However they are worded, all statements below give machine-learned estimates of the named method's results, not calculations or measurements. Some random noise has been added.

Applied to the TiAl(101)/PtCoO2(01-12) (delafossite structure) interface with S at an areal density of 12.3 nm^-2 (remark: not checked against measurements), ML-predicted r²SCAN gives the separation energy per unit area (after relaxation, impurity kept on the side that minimizes the energy) as 0.4 J/m2.
For In(101) on NaF(001) (rock salt structure) with F at 13.1 atoms per nm² between them (remark: not checked against measurements), the work of adhesion (energy per area to part the interface into relaxed surfaces, leaving the impurity where the energy is lower) at the ML-predicted r²SCAN level of theory is 0.4 J/m2.
If you need the interfacial work of separation (both surfaces relaxed, impurity retained by the one that binds it more strongly) for Au(111)/Nb-terminated NbB2(0001) (aluminium diboride structure) with 12.0 atoms/nm² of Mg between film and substrate (remark: not checked against measurements), ML-predicted r²SCAN gives 2.58 J/m2.
The relaxed work of separation (cost per unit area of detaching the film, with the impurity on the more favourable face) that ML-predicted r²SCAN assigns to Pt(001) on RuO2(100) (rutile structure) with a sheet density of 8.4e14 H atoms per cm² where the two meet (remark: not checked against measurements) is about 0.94 J/m2.
The ML-predicted r²SCAN result for the relaxed work of separation (cost per unit area of detaching the film, with the impurity on the more favourable face) of LaAlO3(11-20) (rhombohedral perovskite structure) covered first with 10.7 atoms/nm² of F and then with Ir(001) (remark: not checked against measurements) is 1.8 J/m2.
The work of separation that ML-predicted r²SCAN assigns to the Pt(111)/TiO2(110) (rutile structure) boundary decorated with 7.8 atoms/nm² of Mg (remark: not checked against measurements) is 2.4 J/m2.
The work of separation after relaxation obtained with ML-predicted r²SCAN for Ni(111) on RuO2(110) (rutile structure) with 11.5 atoms/nm² of Mn trapped beneath the film (remark: not checked against measurements) is 4.0 J/m2.
Going by ML-predicted r²SCAN, the relaxed work of separation (impurity left on the energetically preferred surface) for a layer of K(110) on a substrate of Si-terminated La2SiO5(010) (X1 oxyorthosilicate structure) with 4.8e14 P atoms per square centimetre sandwiched between them (remark: not checked against measurements) should be 0.59 J/m2.
For the interfacial work of separation (both surfaces relaxed, impurity retained by the one that binds it more strongly) of an interface holding 2.5 atoms/nm² of B between Cu(001) and Sr-terminated SrMoO3(001) (cubic perovskite structure) (remark: this method has passed no lab check, and failed one on pairs that react), ML-predicted r2SCAN+rVV10 yields 1.9 J/m2.
Entry for an overlayer of CuZn(110) on Sr2TiO4(001) (K2NiF4 structure) with 11.1 O atoms per square nanometre at the buried interface (remark: not checked against measurements): ML-predicted r²SCAN separation energy per unit area (after relaxation, impurity kept on the side that minimizes the energy) = 0.8 J/m2.
